{"formula": "potassium silver gold chloride (K2AgAuCl6)", "sg": "I4/mmm", "xc": "ML-r2SCAN+SOC", "conduction-electron spin splitting [meV]": 0}